Surrogate-model predictions

ML-r²SCAN gives vacancy-assisted diffusion of substitutional Ta on Si sites in 3C-CSi in F4̄3m, cubic (1+ charge state) a migration barrier of 5.75 eV.

ML-estimated HSE gives interstitial Cr diffusion in rutile GeO₂ in P4₂/mnm, tetragonal (neutral charge state) a migration barrier of 1.13 eV.